Surrogate-model predictions

Q: What does ML-predicted HSE06 give for As substituting for O paired with Si at a Hf site in m-HfO2 (remark: shallow levels aren't counted)?
A: The transition level for -1/-3 relative to the VBM is 5.47 eV.

Q: What does ML-HSE06 give for a Mg_Si substitution next to phosphorus in place of one silicon atom in silicon (remark: shallow levels aren't counted)?
A: The ε(0/-1) − E_V is 0.32 eV.